## Ti$_{4}$GeC$_{2}$As [I4$_{1}$/amd]
ML-r²SCAN results
elastic stiffness C12: 99 GPa

## Gd2FeCo2GeC4 [I-42m]
ML-r²SCAN results
elastic stiffness C12: 113 GPa

## Rh$_{7}$IrCr$_{7}$Ti$_{14}$Mg$_{3}$ [C2]
ML-r²SCAN results
elastic stiffness C12: 93 GPa

## tetragonal CuRhCo₂Si₂ [P4mm]
ML-r²SCAN results
elastic stiffness C12: 179 GPa